Surrogate-model predictions

compound & symmetry & system & functional & remark & result \\
\hline
IGZO & P2/m & Ba dopant on an In site adjacent to an Al dopant on an In site, long-range-ordered alloy & ML-hybrid DFT (HSE06) & - & binding energy E$_{b}$ for Al$_{\mathrm{In}}$[0] + Ba$_{\mathrm{In}}$[1-] → (Al$_{\mathrm{In}}$-Ba$_{\mathrm{In}}$)[1-] (positive = bound) 0.3 eV \\
o-hafnia & Pca2$_{1}$ & Sc dopant on a Hf site adjacent to an In dopant on a Hf site & ML-predicted hybrid DFT (HSE06) & - & binding energy E$_{b}$ for In$_{\mathrm{Hf}}$[0] + Sc$_{\mathrm{Hf}}$[1+] → (In$_{\mathrm{Hf}}$-Sc$_{\mathrm{Hf}}$)[1+] (positive = bound) 0.75 eV \\
3C-silicon carbide & - & Be dopant on a Si site adjacent to a B dopant on a C site & ML-predicted hybrid DFT (HSE06) & shallow levels aren't counted & (0/1-) charge transition level below the CBM 1.67 eV \\
corundum aluminum oxide & R$\bar{3}$c & migration of the As interstitial, singly positive & surrogate DFT (r2SCAN) & - & migration barrier 2.16 eV \\